Estimated by a model fitted to DFT

MgCu2(110)/V(110) stack
functional: estimated r2SCAN+rVV10
work of separation: 3.58 J/m²

Sc3InN(110)/MoB(001) stack
functional: estimated r2SCAN+rVV10
work of separation: 2.67 J/m²

Cu3Au(111)/Si-terminated W5Si3-structured W5Si3(110)
functional: estimated r2SCAN+rVV10
remark: this method has passed no lab check, and failed one on pairs that react
work of separation: 2.71 J/m²

YSb(100)/Ti2InN(0001) stack
functional: estimated r2SCAN+rVV10
work of separation: 2.49 J/m²

MgB2(10-10)/Na(110) stack
functional: estimated r2SCAN+rVV10
work of separation: 1.47 J/m²

Sc4C3(100)/KCl(100) stack
functional: estimated r2SCAN+rVV10
work of separation: 0.46 J/m²

LaVO4(001)/SiO2(100) [I-42d] stack
functional: estimated r2SCAN+rVV10
work of separation: 1.87 J/m²

ScAl3(110)/RbHgF3(110) stack
functional: estimated r2SCAN+rVV10
remark: this method failed a lab check: work of separation
work of separation: 2.83 J/m²

hexagonal Co(10-10)/AlN(10-10) stack
functional: estimated r2SCAN+rVV10
remark: this method failed a lab check: work of separation
work of separation: 2.28 J/m²

La4O4Se3(100)/trigonal La2O3(0001) stack
functional: estimated r2SCAN+rVV10
work of separation: 0.68 J/m²

PdCoO2(0001)/SrSe(100) stack
functional: estimated r2SCAN+rVV10
remark: this method failed a lab check: work of separation
work of separation: 1.82 J/m²

Ni3Ge(111)/Mg(0001) stack
functional: estimated r2SCAN+rVV10
work of separation: 2.45 J/m²

Na2O(111)/SnSe2(0001) stack
functional: estimated r2SCAN+rVV10
work of separation: 0.45 J/m²

Ca(001) on LiTaO3(11−20) (lithium niobate structure)
functional: estimated r2SCAN+rVV10
remark: this method failed a lab check: a work of adhesion's change between two substrates
work of separation: 1.59 J/m²

ZrS2(0001)/HoNiSb(110) stack
functional: estimated r2SCAN+rVV10
work of separation: 1.13 J/m²

PbI2(0001) [4H polytype]/Ge(110) stack
functional: estimated r2SCAN+rVV10
work of separation: 0.27 J/m²

NiSb2(110)/Cu(100) stack
functional: estimated r2SCAN+rVV10
work of separation: 2.4 J/m²

ZrB2(11-20)/CaF2(110) stack
functional: estimated r2SCAN+rVV10
remark: this method failed a lab check: work of separation
work of separation: 1.06 J/m²

Hf5Si3(10-10)/RhSi(100) stack
functional: estimated r2SCAN+rVV10
work of separation: 3.98 J/m²

P63/mmc Ru(10-11) on Cmc21 Si2N2O(100)
functional: estimated r2SCAN+rVV10
remark: this method failed a lab check: work of separation
work of separation: 2.78 J/m²

TiAl(001)/CdTe(100) stack
functional: estimated r2SCAN+rVV10
remark: this method failed a lab check: work of separation
work of separation: 2.63 J/m²

C2/m CuAl(10-1) on P6/mmm YCu5(10-10)
functional: estimated r2SCAN+rVV10
work of separation: 3.22 J/m²

Nb3B2(100)/Ti(10-10) stack
functional: estimated r2SCAN+rVV10
work of separation: 5.13 J/m²

CrB4(101)/ZrGe(110) stack
functional: estimated r2SCAN+rVV10
work of separation: 2.45 J/m²

Fm-3m NiSi2(110) on I41/amd TiO2(101)
functional: estimated r2SCAN+rVV10
remark: this method failed a lab check: work of separation
work of separation: 0.73 J/m²

CuAl2(101)/In6S7(001) stack
functional: estimated r2SCAN+rVV10
remark: this method failed a lab check: work of separation
work of separation: 1.13 J/m²

Pb(100)/InNbO4(11-1) stack
functional: estimated r2SCAN+rVV10
remark: this method failed a lab check: work of separation
work of separation: 0.48 J/m²

ZrRu(110)/CoSi2(110) stack
functional: estimated r2SCAN+rVV10
work of separation: 4.05 J/m²

CaCd2Sb2(0001)/Cu2ZnGeSe4(001) stack
functional: estimated r2SCAN+rVV10
work of separation: 0.63 J/m²

V(110) on Si-ended RuSi(111) (caesium chloride structure)
functional: estimated r2SCAN+rVV10
remark: this method has passed no lab check, and failed one on pairs that react
work of separation: 4.5 J/m²

PdSi(101)/RbNdO2(10-14) stack
functional: estimated r2SCAN+rVV10
remark: this method failed a lab check: work of separation
work of separation: 0.9 J/m²

V2MoO8(010)/Rb2SnCl6(111) stack
functional: estimated r2SCAN+rVV10
work of separation: 0.27 J/m²